Estimates for ideal, clean interfaces

We ran ML-predicted r²SCAN+rVV10 on D019 Ti3Al(0001) deposited on hexagonal Ta3AlC2(0001) and found that its interface separation energy is 4.91 J m⁻².

When MgAgAs-type HoAuSn(110) deposited on tetragonal CuGaSe2(110) is calculated with ML-predicted r²SCAN+rVV10, the interface separation energy is 1.31 J m⁻².

When cubic ScSb(100) deposited on cubic C(110) is calculated with ML-predicted r²SCAN+rVV10 (remark: this method failed a lab check: work of separation), the interface separation energy is 2.06 J m⁻².

We ran ML-predicted r²SCAN+rVV10 on hexagonal Ti3Se4(10-10) deposited on hexagonal close-packed Lu(10-11) and found that its interface separation energy is 2.23 J m⁻².

When rhombohedral GeSb2Te4(0001) deposited on scheelite-type CaZnF4(001) is calculated with ML-predicted r²SCAN+rVV10, the interface separation energy is 0.26 J m⁻².

We ran ML-predicted r²SCAN+rVV10 on orthorhombic TiSi(001) deposited on orthorhombic ZrSi(001) and found that its interface separation energy is 2.57 J m⁻².

When MgTiO3(10−14) with a Na(110) overlayer is calculated with ML-predicted r²SCAN+rVV10 (remark: this method failed a lab check: a work of adhesion's change between two substrates), the work of interfacial separation per unit area is 0.65 J m⁻².

When bct In(001) deposited on cubic CdSe(100) is calculated with ML-predicted r²SCAN+rVV10 (remark: this method failed a lab check: work of separation), the interface separation energy is 0.67 J m⁻².

When cubic Cs2SnCl6(111) deposited on 4H-CdBr2(0001) is calculated with ML-predicted r²SCAN+rVV10, the interface separation energy is 0.22 J m⁻².

We ran ML-predicted r²SCAN+rVV10 on tetragonal Mo2N(001) deposited on tetragonal PbF4(001) (remark: this method failed a lab check: work of separation) and found that its interface separation energy is 5.37 J m⁻².

When tetragonal WO3(001) deposited on orthorhombic La2TiO5(100) is calculated with ML-predicted r²SCAN+rVV10, the interface separation energy is 1.53 J m⁻².

When face-centered cubic Pb(111) deposited on cubic BaNbO3(100) is calculated with ML-predicted r²SCAN+rVV10, the interface separation energy is 0.94 J m⁻².

When orthorhombic OsAs2(010) deposited on hexagonal WS2(0001) is calculated with ML-predicted r²SCAN+rVV10, the interface separation energy is 0.45 J m⁻².

When face-centered cubic Pb(110) deposited on cubic Ti2C(110) is calculated with ML-predicted r²SCAN+rVV10, the interface separation energy is 2.76 J m⁻².

When orthorhombic V3B4(001) deposited on hexagonal LiPd(10-10) is calculated with ML-predicted r²SCAN+rVV10, the interface separation energy is 3.65 J m⁻².

We ran ML-predicted r²SCAN+rVV10 on Fm-3m Au(111) on Cmcm VB(010) and found that its interface separation energy is 3.58 J m⁻².

We ran ML-predicted r²SCAN+rVV10 on I-43m Pd16S7(110) on P-6m2 MoP(10-11) and found that its interface separation energy is 3.11 J m⁻².

We ran ML-predicted r²SCAN+rVV10 on hexagonal PdTe(10-10) deposited on cubic TmAu(100) and found that its interface separation energy is 2.73 J m⁻².

We ran ML-predicted r²SCAN+rVV10 on D8m W5Si3(100) deposited on ε-Cu15Si4(100) and found that its interface separation energy is 3.35 J m⁻².

We ran ML-predicted r²SCAN+rVV10 on cubic BaSnO3(100) deposited on tetragonal Cu2ZnSiTe4(001) and found that its interface separation energy is 0.98 J m⁻².

When Cmcm LaRh(010) on Fm-3m Cs2PtCl6(110) is calculated with ML-predicted r²SCAN+rVV10 (remark: this method failed a lab check: work of separation), the interface separation energy is 1.3 J m⁻².

We ran ML-predicted r²SCAN+rVV10 on P63/mmc Sr(0001) on Fd-3m NdPt2(100) and found that its interface separation energy is 2.2 J m⁻².

We ran ML-predicted r²SCAN+rVV10 on CsCl-type YAg(100) deposited on hexagonal Ru7B3(10-10) and found that its interface separation energy is 4.6 J m⁻².

When Pnma YF3(010) on Fm-3m SnTe(110) is calculated with ML-predicted r²SCAN+rVV10, the interface separation energy is 0.37 J m⁻².

We ran ML-predicted r²SCAN+rVV10 on full-Heusler Co2FeGa(111) deposited on rhombohedral Pt3Te4(0001) and found that its interface separation energy is 2.32 J m⁻².

When hexagonal HfB2(0001) deposited on hexagonal Zr5Al3C(0001) is calculated with ML-predicted r²SCAN+rVV10, the interface separation energy is 5.4 J m⁻².

When Fm-3m ScSe(100) on R-3m PdCoO2(01-15) is calculated with ML-predicted r²SCAN+rVV10, the interface separation energy is 2.98 J m⁻².

We ran ML-predicted r²SCAN+rVV10 on NaF(001) with a Ti(0001) overlayer (remark: this method failed a lab check: a work of adhesion's change between two substrates) and found that its work of interfacial separation per unit area is 0.62 J m⁻².

When cubic LaPd3(110) deposited on cubic V3Sb(110) is calculated with ML-predicted r²SCAN+rVV10, the interface separation energy is 4.2 J m⁻².

We ran ML-predicted r²SCAN+rVV10 on orthorhombic V6Si5(010) deposited on D8m W5Si3(100) and found that its interface separation energy is 3.06 J m⁻².

We ran ML-predicted r²SCAN+rVV10 on NaCl-type KH(100) deposited on cubic InP(100) and found that its interface separation energy is 0.98 J m⁻².

When hexagonal Tc(10-11) deposited on orthorhombic K2Se3(110) is calculated with ML-predicted r²SCAN+rVV10 (remark: this method failed a lab check: work of separation), the interface separation energy is 2.66 J m⁻².